Estimates from a network trained on simulations.

Crystal  Space group  Case  Functional  Remark  Result
LaNiSb  I41md  (112) surface  ML-RPBE  -  adsorption energy of C by RPBE 2.4 eV
KLiO  P4/nmm  (100) surface, from the bulk band edges  ML-r²SCAN  -  ionization energy 2.7 eV
Ba$_2$RaCu$_3$Se$_3$F$_3$  P4/nmm  -  ML-r²SCAN  -  static permittivity 14
amorphous Si69Al16Li15 oxide  -  -  ML-r2SCAN+rVV10  a learned potential made the glass  density 2.3 g/cm³
ordered In$_2$Se$_{1.5}$S$_{1.5}$  P3m1  -  ML-r2SCAN+rVV10  -  mean electron mass 0.20 m_e
titanium monobromide  R$\bar{3}$m  (10$\bar{1}$4) face  an ML model of the study of adsorption in HSE06 (starting from r2SCAN's structures)  -  adsorption energy of OH by HSE06 -0.9 eV
PdIn on H-terminated diamond(001)  -  -  ML-r2SCAN with HSE06 band edges  this method failed a lab check  electron barrier 4.9 eV
Sr$_4$ZrTi$_3$N$_8$  P3m1  -  ML-r2SCANh  -  electronic permittivity 7.7
Sr$_7$NiIn$_8$F$_{40}$  P$\bar{1}$  (11$\bar{1}$) face  ML-r²SCAN  -  surface energy 0.5 J/m2
amorphous Sn$_{0.61}$P$_{0.32}$Si$_{0.07}$O$_{2.16}$  -  -  ML-r2SCAN with HSE06's shift  a learned potential made the glass; this method failed a lab check  predicted Tauc gap 3.4 eV
Ti$_3$InN(110) [Pm$\bar{3}$m]/SiO$_2$(001) [P4$_1$2$_1$2] Schottky contact  -  -  ML-r2SCAN+rVV10 with HSE06 band edges  this method failed a lab check  electron barrier 2.6 eV
LaN$_2$B$_2$  Fddd  (001) face  ML-r²SCAN  -  surface energy 1.2 J/m2
amorphous Si61Al24Ti11La4 oxide  -  -  an ML model of a learned potential  -  density 2.5 g/cm³
Os(0001)/GeO$_2$(101) (rutile type) interface  -  -  ML-r2SCAN+rVV10 with HSE06 band edges  -  electron barrier 1.0 eV
LiTlSeO$_4$  Imma  -  ML-r²SCAN  -  mean electron mass 0.9 m_e
Ca(111) on AlF3(10−10) (rhombohedral trifluoride structure)  -  -  ML-r2SCAN+rVV10  this method failed a lab check  work of separation 1.3 J/m²